A fitted model's guesses for known or invented materials

Q: What does ML-r2SCAN+rVV10 give for an YbIn(110)/TiC(100) junction, coincidence cell 2 (remark: this method failed a lab check)?
A: The work of separation per unit area is 2.0 J m⁻².

Q: What does ML-r2SCAN+rVV10 give for a TiIr<sub>3</sub>(100)/monoclinic Ga<sub>2</sub>O<sub>3</sub>(100) junction (remark: this method failed a lab check)?
A: The work of separation per unit area is 1.9 J m⁻².

Task: estimate the ML-r2SCAN+rVV10 result for a Mo<sub>2</sub>B(001)/Ba<sub>2</sub>ZnN<sub>2</sub>(110) junction (remark: this method failed a lab check).
Answer: work of separation per unit area 2.4 J m⁻²

Task: estimate the ML-r2SCAN+rVV10 result for a GdTaO<sub>4</sub>(001)/Si<sub>2</sub>N<sub>2</sub>O(110) junction (remark: this method failed a lab check).
Answer: work of separation per unit area 2.5 J m⁻²

Task: estimate the ML-r2SCAN+rVV10 result for P-6m2 TaN(11-20) on P63/mmc GaS(0001) (remark: this method failed a lab check).
Answer: work of separation per unit area 1.0 J m⁻²

Q: What does ML-r2SCAN+rVV10 give for Cmcm CaAg(010) on Pnnm FeP2(101) (remark: this method failed a lab check)?
A: The work of separation per unit area is 2.1 J m⁻².

Q: What does ML-r2SCAN+rVV10 give for a TiSi(210)/HgCdO<sub>2</sub>(11-1) junction (remark: this method failed a lab check)?
A: The work of separation per unit area is 2.2 J m⁻².

Task: estimate the ML-r2SCAN+rVV10 result for a Cu<sub>2</sub>GeSe<sub>3</sub>(010)/RbNdS<sub>2</sub>(0001) junction (remark: this method failed a lab check).
Answer: work of separation per unit area 0.3 J m⁻²

Task: estimate the ML-r2SCAN+rVV10 result for a SrSb<sub>2</sub>O<sub>6</sub>(10-11)/MoSe<sub>2</sub>(0001) junction (remark: this method failed a lab check).
Answer: work of separation per unit area 0.3 J m⁻²

Q: What does ML-r2SCAN+rVV10 give for a Ni<sub>3</sub>N(0001)/CsO(011) junction, coincidence cell 2 (remark: this method failed a lab check)?
A: The work of separation per unit area is 0.6 J m⁻².

Task: estimate the ML-r2SCAN+rVV10 result for a Na<sub>3</sub>As(0001)/RbHoO<sub>2</sub>(0001) junction (remark: this method failed a lab check).
Answer: work of separation per unit area 0.7 J m⁻²

Q: What does ML-r2SCAN+rVV10 give for a CaCN<sub>2</sub>(11-20)/Sb(0001) junction (remark: this method failed a lab check)?
A: The work of separation per unit area is 0.4 J m⁻².